# Surrogate-model predictions for known or invented materials

ThIr$_5$(10-10)/CaWO$_4$(001), lattice match 2 was studied in ML-r2SCAN+rVV10 with HSE06 band edges (remark: this method failed a lab check), where its electron barrier equals 0.85 eV. a Rh(001)/WSi$_2$(101) stack was studied in ML-r2SCAN+rVV10 (remark: this method failed a lab check), where its work of separation equals 5.06 J/m². Within ML-r²SCAN, Fr3Mo2O6F3 in P63/mmc is found to have an electron effective mass of 9.3 m_e. Within ML-r2SCAN+rVV10, Cd4TeSeS2 in C2 is found to have a bulk modulus of 53 GPa.